Approximate values: calculated results with some random noise added.

Method: approximate HSE06; property: binding energy (positive if they attract) (Sn_Si(0) + Fe_i(+1) → Sn_Si–Fe_i(+1)); structure: a pair made of a Sn substitutional and Fe in an interstitial position (Sn_Si–Fe_i) in elemental silicon; value: about 0.0 eV.
The predicted binding energy (positive if they attract) (Fermi level at the valence band's top) for a pair made of an Al substitutional and an In substitutional (AlSi–InSi) in elemental silicon, using approximate HSE06, is about 0.4 eV.
Within the approximate r2SCAN approximation, the binding energy (positive if they attract) (Ti_Hf(0) + v_Hf(-2) → Ti_Hf–v_Hf(-2)) for a pair made of a Ti dopant on a Hf site and a Hf vacancy (TiHf–VHf) in zircon-type hafnium(IV) silicate takes the value 0.44 eV.
Evaluating the binding energy (positive if they attract) (Fermi level at the conduction band's bottom) for a pair made of an Y dopant on a La site and H in an interstitial position (Y_La–H_i) in hexagonal lanthanum(III) oxide (remark: a level of Y_La(-1) may be missing) with approximate HSE06 gives about 0.08 eV.
Based on approximate HSE06, the binding energy (positive if they attract) (Fermi level at mid-gap) for a pair made of a Cl dopant on an O site and a Ge dopant on an Al site (ClO–GeAl) in alpha-aluminium oxide (R-3c) is estimated at about -0.58 eV.
Going by approximate HSE06, the binding energy (positive if they attract) (Fermi level at the valence band's top) for a pair made of a W dopant on a Mo site and a S vacancy (WMo–VS) in 2H-molybdenum(IV) sulfide should be -0.16 eV.
Approximate HSE06 predicts the binding energy (positive if they attract) (Fermi level at mid-gap) for a pair made of a F dopant on an O site and a Ti dopant on a Zr site (FO–TiZr) in monoclinic zirconium oxide to be 0.14 eV.
Approximate PBE0 binding energy (positive if they attract) (Hf_Al(+1) + N_O(-1) → Hf_Al–N_O(0)) for a pair made of a Hf dopant on an Al site and a N dopant on an O site (HfAl–NO) in corundum (aluminium oxide): about 1.09 eV.
Result for a pair made of a P substitutional and a Sn substitutional (PC–SnC) in cubic diamond (carbon), approximate HSE06 level, binding energy (positive if they attract) (Fermi level at mid-gap): about -2.35 eV.
Note on a pair made of a Mg dopant on an In site and a N dopant on a P site (MgIn–NP) in indium monophosphide: binding energy (positive if they attract) (Mg_In(-1) + N_P(0) → Mg_In–N_P(-1)) with approximate r2SCAN is 0.5 eV.
The approximate PBE0 result for the binding energy (positive if they attract) (F_O(-1) + F_O(0) → F_O–F_O(-1)) of a pair made of a F dopant on an O site and a F dopant on an O site (FO–FO) in zirconium(IV) silicate (I41/amd) (remark: the host may rearrange around F_O–F_O(-1); the host may rearrange around F_O(-1)) is about 1.00 eV.
[approximate PBE0] The binding energy (positive if they attract) (Ca_Zr(0) + Si_Zr(0) → Ca_Zr–Si_Zr(0)) for a pair made of a Ca dopant on a Zr site and a Si dopant on a Zr site (CaZr–SiZr) in monoclinic zirconium oxide (P21/c) (remark: the host may rearrange around Ca_Zr–Si_Zr(0); the host may rearrange around Ca_Zr(0)) is about 1.18 eV.
For reference, the approximate r2SCAN binding energy (positive if they attract) (Sr_Hf(+1) + Ti_Hf(0) → Sr_Hf–Ti_Hf(+1)) for a pair made of a Sr dopant on a Hf site and a Ti dopant on a Hf site (SrHf–TiHf) in monoclinic hafnium dioxide (P21/c) (remark: the host may rearrange around Sr_Hf–Ti_Hf(+1); a lower state of Sr_Hf–Ti_Hf(+1) may be missing; the host may rearrange around Sr_Hf(+1)) is about 0.9 eV.
